A fitted model's guesses for known or invented materials.

When RaLa15Zr15Ni6 (P3m1) is calculated with ML-r2SCAN, the interband ε2 (1 eV) is 51.6.